# ML estimates (not first-principles results)

With ML-DFT (r2SCAN), we obtain for the (010) surface of PtRhSe4 in C2/m a specific surface energy of 0.54 J/m2. With ML-r²SCAN+rVV10 with HSE06 band edges, we obtain for AlAs(100) with a HgF2(110) overlayer a valence band offset (HgF2 relative to AlAs) of -2.25 eV. Calculations on Li6Mn4VTe4W in P-43m with ML-r²SCAN+rVV10, quasi-harmonic to first order yield a r2SCAN-calculated average linear thermal expansivity at T = 300 K of 21.0 ×10⁻⁶ K⁻¹. Calculations on SiTeO5 in No. 14 with ML-r²SCAN+rVV10 yield an average electron effective mass of 0.57 m_0. With ML-r²SCAN+rVV10 with HSE06 band edges, we obtain for a Ga_{Li} center in Li4Si2SnGeS4O4 in No. 2 (remark: further charges may be stable) a (1+/0) donor level above the valence band of 1.55 eV. With ML-r²SCAN+rVV10 with HSE06 band edges, we obtain for Si(100) with a CuPN2(110) overlayer, coincidence cell 2 a valence band offset (CuPN2 relative to Si) of -0.90 eV. With an ML model of a learned potential, we obtain for amorphous Se48Y35Ta17 oxynitride with 8% N a density (d) of 4.95 g/cm³. Calculations on amorphous SiO2/HfO2 with an oxide layer of 75% Ta and 25% Zr with ML-DFT (r2SCAN) (remark: a learned potential made the glass; this method failed a lab check; the HfO2 is largely crystalline) yield a V_th shift of -0.155 V. Calculations on the W(110)/Sn-terminated SrSnO3(010) interface with ML-r²SCAN+rVV10 with HSE06 band edges yield an electron injection barrier of 0.32 eV. Calculations on amorphous S74Si26 with ML-r²SCAN+rVV10 (remark: a learned potential made the glass) yield a mass per unit volume of 2.05 g/cm³. Calculations on tetragonal BaTiO3(110) with an In2Ge2O7(010) overlayer with ML-r²SCAN+rVV10 with HSE06 band edges yield a valence band offset (In2Ge2O7 relative to BaTiO3) of -0.99 eV. With ML-DFT (r2SCAN), we obtain for Au8Zr in No. 71 a formation energy from the elements of -0.21 eV/atom.